Machine-learning estimates, not calculations

- hexagonal GaN, As replacing a N atom next to a F atom at an interstitial site: ML-estimated HSE06 (remark: shallow levels aren't counted) (+1/-1) level measured from the valence band maximum 1.25 eV
- β-SiC, extra Na atom between lattice sites with H at an interstitial site as its nearest neighbour: ML-estimated HSE06 (remark: shallow levels aren't counted) thermodynamic +2/0 level above the valence band 1.22 eV